Task: estimate the ML-r²SCAN result for the neutral V_{Se} defect in F15 Hf1 Mn3 Se1 Sn3 (space group P-1) (Se-rich conditions).
Answer: formation energy 2.44 eV

Q: What does ML-r²SCAN give for a neutral Hf vacancy in CaHf(BO3)2 (space group R-3) (Hf-rich)?
A: The formation energy is 16.49 eV.

Q: What does ML-r²SCAN give for the neutral V_{Ga} defect in Ga2 K1 (space group C2/c) (Ga-rich conditions)?
A: The formation energy is 0.93 eV.

Task: estimate the ML-r²SCAN result for the neutral V_{C} defect in C2 Y3 (space group C2/m) (C-rich conditions).
Answer: formation energy 1.10 eV

Task: estimate the ML-r²SCAN result for the neutral V_{In} defect in In3 N2 Y7 (space group Cmmm) (In-rich conditions).
Answer: formation energy 3.06 eV

Q: What does ML-r2SCAN+U give for the neutral V_{Pd} defect in Ba3 Pd6 Rh1 Zn1 (space group R-3c) (Pd-rich conditions)?
A: The formation energy is 1.07 eV.

Task: estimate the ML-r2SCAN+rVV10 result for a neutral O vacancy in Zn3Al2O6 (space group C2) (O-rich).
Answer: formation energy 4.92 eV

Q: What does ML-GGA-PBEsol give for the neutral V_{N} defect in Cr3 Ge1 N1 (space group P-421m) (N-rich conditions)?
A: The formation energy is 2.41 eV.

Q: What does ML-r²SCAN give for the neutral V_{P} defect in Mg2 P2 Zn1 (space group I-42d) (P-rich conditions)?
A: The formation energy is 3.38 eV.

Q: What does ML-r²SCAN give for a neutral O vacancy in PtSiO4 (space group P21/c) (O-rich)?
A: The formation energy is 2.84 eV.

Task: estimate the ML-r²SCAN result for the neutral V_{O} defect in Ba4 O9 Sb2 (space group P63/m) (O-rich conditions).
Answer: formation energy 3.51 eV

Task: estimate the ML-r²SCAN result for the neutral V_{O} defect in Mn2 O6 Sc1 Ta1 (space group P21/c) (O-rich conditions).
Answer: formation energy 6.24 eV

Q: What does ML-r2SCAN+rVV10 give for the neutral V_{Se} defect in Cr1 Sb1 Se1 (space group P213) (Se-rich conditions)?
A: The formation energy is 3.06 eV.

Q: What does ML-r²SCAN give for a neutral Mg vacancy in Mg5In12Ge8Ir5 (space group I4/mcm) (Mg-rich)?
A: The formation energy is 1.13 eV.

Task: estimate the ML-r²SCAN result for the neutral V_{Al} defect in Al16 Au1 Ba12 Ni1 Y3 (space group R-3m) (Al-rich conditions).
Answer: formation energy 1.27 eV

Q: What does ML-r²SCAN give for the neutral V_{S} defect in As1 S1 Sc1 Zn1 (space group R3m) (S-rich conditions)?
A: The formation energy is 4.37 eV.